Machine-learning estimates, not calculations

Within surrogate r²SCAN+rVV10, trigonal SrMg2Bi2(10-11) covered by tetragonal MnAl(001) (remark: this method failed a lab check: work of separation) is found to have a work of separation W_sep of 1.13 J/m2.

Within surrogate r²SCAN+rVV10, I-4 Cu2ZnSnSe4(100) on Pm-3m BaZrO3(100) is found to have a work of separation W_sep of 0.43 J/m2.